ML estimates for real and hypothetical materials

formula  space group  functional  Poisson's ratio (μ)
Sr2Au  P-62m  ML-DFT (r2SCAN)  0.34